{"formula": "orthorhombic Sr2NbVSbAu5", "sg": "No. 25", "xc": "ML-r²SCAN", "interband ε_2 averaged over 800–2500 nm": 28}
{"formula": "monoclinic CaMg3Cu4O8", "sg": "No. 12", "xc": "ML-r2SCAN+U", "magnetic moment per atom [μ_B/atom]": 0.00}
{"formula": "monoclinic Mn2Pd8S", "sg": "No. 12", "xc": "ML-r²SCAN", "maximum sphere-projected spin moment [μB]": 4.2}
{"formula": "Ga2MoAl", "sg": "P4mm", "xc": "ML-r²SCAN", "atomization energy per atom [eV atom⁻¹]": 3.9}
{"formula": "rhombohedral MnZrO3", "sg": "No. 148", "xc": "ML-r2SCAN+U", "estimated derivative of the smallest direct gap with respect to ln V [eV]": 4.8}
{"formula": "monoclinic Y3Ag2Ga4", "sg": "No. 12", "xc": "ML-r²SCAN", "density ρ [g/cm³]": 6.7}
{"formula": "La3S2", "sg": "R-3m", "xc": "ML-r²SCAN", "ε_2 at 2 eV excluding the intraband (Drude) term": 5.5}
{"formula": "monoclinic Ce3Ti4O14", "sg": "No. 12", "xc": "ML-r2SCAN+rVV10", "elastic modulus [GPa]": 191}
{"formula": "orthorhombic Na2MgMoO4", "sg": "No. 31", "xc": "ML-HSE", "R (below E_g)": 0.09}
{"formula": "hexagonal Co3Au", "sg": "No. 194", "xc": "ML-r²SCAN", "transport spin polarization P_t [%]": 77}
{"formula": "triclinic C12H2CuBr2N4", "sg": "No. 2", "xc": "ML-r2SCAN+rVV10", "Poisson's ratio": 0.29}
{"formula": "AlGaAs2 (100) [zincblende (110)] with a K2Se3 (100) overlayer", "xc": "ML-r2SCAN+rVV10", "shortest nearest-neighbour distance across the interface [Å]": 2.4}
{"formula": "DyPtAg2", "sg": "I4/mmm", "xc": "ML-r²SCAN", "remark": "probably metallic, and in good metals electrons carry most of the heat", "κ_L,min [W/m·K]": 0.56}
{"formula": "monoclinic gallium sesquisulfide", "sg": "No. 14", "xc": "ML-r2SCAN+rVV10", "specific heat capacity at constant volume c_V (T = 298 K) [J/g·K]": 0.47}
{"formula": "La2PdAg2", "sg": "Amm2", "xc": "ML-r²SCAN", "elastic stiffness C13 [GPa]": 51}
{"formula": "tetragonal CsRbNa2Mg4Sb4", "sg": "No. 99", "xc": "ML-r2SCAN+rVV10", "splitting of the top two valence bands [eV]": 0.00}